Estimates for ideal, clean interfaces

cubic CdSe (100)/monoclinic Cu2SiS3 (010) was studied in surrogate r2SCAN+rVV10, where its work of separation per unit area equals 0.3 J/m².
half-Heusler HoNiSb (110)/orthorhombic perovskite GdGaO3 (001) was studied in surrogate r2SCAN+rVV10, where its work of separation per unit area equals 1.6 J/m².